Estimated by a model fitted to DFT

- zinc-blende ZnSe (space group F-43m), Ba_Zn-N_i complex: ML-predicted HSE06 binding energy, neutral complex from neutral partners 0.23 eV
- 4H-SiC, nearest-neighbour pair of substitutional Ga on the C site and Ta occupying one Si site: estimated HSE06 pair binding energy at total charge 0 1.13 eV
- monoclinic HfO2, F_O substitution paired with La substituting for Hf: surrogate HSE06 binding energy for F_O(+1) + La_Hf(-1) → F_O–La_Hf(0) 0.56 eV
- TaN (space group P-6m2), Ge(N) diffusing via V(N), WC-type: estimated r2SCAN energy barrier for diffusion (excluding formation) 5.12 eV
- zinc-blende SiGe, complex of a single Be interstitial and the Sr-on-Ge substitution at nearest-neighbour separation, an ordered alloy: ML-HSE06 reaction energy gain for Sr_Ge(0) + Be_i(+2) → Sr_Ge–Be_i(+2) 1.01 eV
- monoclinic ZrO2 (space group P21/c), substitutional Si on the O site adjacent to a single In atom replacing Zr: estimated HSE06 (remark: shallow levels aren't counted) thermodynamic charge transition level (+3/+1) from the valence band 3.05 eV
- low quartz (SiO2), interstitial chromium paired with a fluorine atom at an interstitial site: ML-estimated HSE06 binding energy evaluated at mid-gap 1.58 eV
- beta-Si3N4 (space group P63/m), Be_Si-O_i complex: ML-HSE06 (remark: shallow levels aren't counted) transition level above valence band (-1/-2) 1.97 eV
- bixbyite In2O3, N-on-O substitution with Ti occupying one In site as its nearest neighbour: ML-predicted HSE06 (remark: shallow levels aren't counted) ε(+2/0) referenced to the valence band edge 1.52 eV
- hexagonal GaN, nearest-neighbour pair of Be at a site normally held by Ga and Si at a site normally held by N: ML-predicted HSE06 complex binding energy with E_F at the valence band's top 4.28 eV
- InGaZnO4 (space group P2/m), Mg substituting for In paired with Si in place of one In atom, an ordered alloy: surrogate HSE06 stabilization energy of the pair in Mg_In(0) + Si_In(+1) → Mg_In–Si_In(+1) 0.32 eV
- Hf0.5Zr0.5O2 in hafnia's polar orthorhombic form, with Hf and Zr in alternate (001) planes, Sc-on-Hf substitution and one Cr atom in an interstitial position side by side: estimated HSE06 (remark: shallow levels aren't counted) ε(+1/0) referenced to the valence band edge 3.13 eV
- c-Si, Zn_Si substitution next to a nitrogen interstitial: ML-HSE06 (remark: shallow levels aren't counted) 0/-1 ionization level above the VBM 0.48 eV
- α-Al2O3 (space group R-3c), nearest-neighbor pair of an extra, interstitial O atom and Sn at an Al site: ML-HSE06 (remark: shallow levels aren't counted) position of the -1/-3 level above the VBM 6.43 eV
- zircon (ZrSiO4), Li at an interstitial site immediately neighbouring a single Zr atom replacing O: ML-predicted HSE06 (remark: shallow levels aren't counted) +7/+5 level relative to the VBM 1.41 eV
- diamond, C_i-Fe_i complex: ML-predicted HSE06 binding energy associated with C_i(0) + Fe_i(0) → C_i–Fe_i(0) 4.52 eV
- wurtzite AlN (space group P63mc), Fe on Al's site next to Fe on Al's site: ML-HSE06 association energy for Fe_Al(0) + Fe_Al(0) → Fe_Al–Fe_Al(0) 0.2 eV
- cubic Sc2O3, substitutional Cl on the O sublattice paired with a Mg_Sc substitution: ML-predicted HSE06 complex binding energy, Cl_O(0) + Mg_Sc(-1) → Cl_O–Mg_Sc(-1) 0.71 eV
- 2H-MoS2 (space group P63/mmc), Be_Mo-Ga_Mo complex: ML-HSE06 defect-pair binding energy for Be_Mo(0) + Ga_Mo(0) → Be_Mo–Ga_Mo(0) 0.82 eV
- cubic BN, Ca_B-F_i complex: ML-estimated HSE06 energy released by the reaction Ca_B(-1) + F_i(+1) → Ca_B–F_i(0) 2.53 eV
- hexagonal La2O3, one Na atom in place of a host La atom with interstitial Mn as its nearest neighbour: ML-estimated HSE06 pair binding energy (Na_La(-2) + Mn_i(+2) → Na_La–Mn_i(0)) 1.25 eV
- rutile GeO2, S on O's site next to a vacancy of Ge: ML-estimated HSE06 energy gain upon S_O(0) + v_Ge(-1) → S_O–v_Ge(-1) 3.99 eV
- WS2 (space group P63/mmc), diffusing Cr interstitials, q = +2, bulk 2H: ML-estimated r2SCAN migration barrier 0.93 eV
- C-type Y2O3, Si substituting for Y adjacent to substitutional Ag on the Y site: ML-predicted HSE06 complex binding energy for total charge +2 0.91 eV